Estimated by a model fitted to DFT

ML-estimated r2SCAN meta-GGA gives W migration by the interstitial mechanism in GeO2 (P42/mnm) (rutile, charge +1) a migration barrier of 1.71 eV.
surrogate r2SCAN meta-GGA predicts that Fe_{i} diffusion in SnO (P4/nmm) (tetragonal, doubly positive) has a migration barrier of 0.66 eV.
estimated HSE06 hybrid DFT gives Br_{i} diffusion in CdTe (F-43m) (zinc-blende, singly positive) a migration barrier of 0.66 eV.
ML-predicted HSE06 hybrid DFT predicts that Ga_{i} diffusion in ZrSiO4 (I41/amd) (zircon-type, singly positive) has a migration barrier of 0.24 eV.
surrogate r2SCAN meta-GGA predicts that B_{i} diffusion in HfSiO4 (I41/amd) (zircon-type, singly positive) has a migration barrier of 1.23 eV.
surrogate r2SCAN meta-GGA gives V_{Si}-mediated Ru_{Si} diffusion in Si (Fd-3m) (diamond-cubic, singly positive) a migration barrier of 1.56 eV.
ML-estimated r2SCAN meta-GGA gives Co_{i} diffusion in ZnSe (F-43m) (zinc-blende, doubly positive) a migration barrier of 0.4 eV.
estimated r2SCAN meta-GGA gives In_{i} diffusion in HfO2 (P21/c) (monoclinic, singly positive) a migration barrier of 2.19 eV.
estimated r2SCAN meta-GGA gives V_{Ni}-mediated Ge_{Ni} diffusion in NiSi (Pnma) (orthorhombic) a migration barrier of 2.35 eV.
ML-estimated r2SCAN meta-GGA predicts that I migration by the vacancy mechanism in Y3Al5O12 (Ia-3d) (garnet, on O's site, paired with a vacancy of O, charge +3) has a migration barrier of 2.77 eV.
estimated r2SCAN meta-GGA predicts that V_{Ti}-mediated H_{Ti} diffusion in TiN (Fm-3m) (rock-salt) has a migration barrier of 2.64 eV.
surrogate r2SCAN meta-GGA predicts that F_{i} diffusion in Al2O3 (C2/m) (θ-phase, singly positive) has a migration barrier of 1.31 eV.
ML-HSE06 hybrid DFT gives V_{O}-mediated As_{O} diffusion in ZrO2 (P21/c) (monoclinic, triply positive) a migration barrier of 2.57 eV.
estimated HSE06 hybrid DFT predicts that Zn_{i} diffusion in AlAs (F-43m) (zinc-blende, net charge 0) has a migration barrier of 0.83 eV.
ML-predicted r2SCAN meta-GGA gives V_{Zn}-mediated Re_{Zn} diffusion in ZnO (P63mc) (wurtzite, singly negative) a migration barrier of 1.77 eV.
estimated r2SCAN meta-GGA predicts that Hf migration by the interstitial mechanism in Ge (Fd-3m) (diamond-cubic, charge +4) has a migration barrier of 1.48 eV.
ML-predicted HSE06 hybrid DFT gives S migration by the interstitial mechanism in SiC (F-43m) (3C, charge -2) a migration barrier of 1.84 eV.
ML-predicted r2SCAN meta-GGA predicts that V_{Al}-mediated Ni_{Al} diffusion in Al (Fm-3m) (fcc) has a migration barrier of 0.96 eV.
surrogate r2SCAN meta-GGA predicts that V_{Zn}-mediated Nb_{Zn} diffusion in ZnS (F-43m) (zinc-blende, singly positive) has a migration barrier of 1.82 eV.
surrogate HSE06 hybrid DFT predicts that Sc_{i} diffusion in AlN (P63mc) (wurtzite, triply positive) has a migration barrier of 1.71 eV.
estimated HSE06 hybrid DFT predicts that P_{i} diffusion in La2O3 (P-3m1) (hexagonal, triply positive) has a migration barrier of 1.88 eV.
estimated r2SCAN meta-GGA gives Ta migration by the interstitial mechanism in SiGe (F-43m) (ordered zinc-blende, charge +2) a migration barrier of 2.12 eV.
ML-predicted HSE06 hybrid DFT gives Ba migration by the interstitial mechanism in BAs (F-43m) (zinc-blende, charge +2) a migration barrier of 1.77 eV.
ML-predicted r2SCAN meta-GGA gives P_{i} diffusion in MgO (Fm-3m) (rock-salt, singly positive) a migration barrier of 1.35 eV.
surrogate HSE06 hybrid DFT predicts that Ge_{i} diffusion in BeO (P63mc) (wurtzite, net charge +4) has a migration barrier of 2.94 eV.
surrogate r2SCAN meta-GGA predicts that Te migration by the interstitial mechanism in C (Fd-3m) (diamond-cubic, charge 0) has a migration barrier of 5.95 eV.
surrogate r2SCAN meta-GGA predicts that V_{N}-mediated Cr_{N} diffusion in ZrN (Fm-3m) (rock-salt) has a migration barrier of 3.84 eV.
ML-HSE06 hybrid DFT gives As migration by the interstitial mechanism in SnO2 (P42/mnm) (rutile, charge -1) a migration barrier of 0.78 eV.
ML-HSE06 hybrid DFT gives N migration by the interstitial mechanism in HfZrO4 (Pc) (ordered ferroelectric, charge +5) a migration barrier of 1.24 eV.
ML-predicted HSE06 hybrid DFT gives Sb_{i} diffusion in LiTaO3 (R3c) (rhombohedral, singly negative) a migration barrier of 0.88 eV.
estimated r2SCAN meta-GGA predicts that Si_{i} diffusion in TiO2 (I41/amd) (anatase, net charge 0) has a migration barrier of 1.17 eV.
ML-predicted r2SCAN meta-GGA gives Co_{i} diffusion in Ga2O3 (C2/m) (β-phase, doubly positive) a migration barrier of 0.28 eV.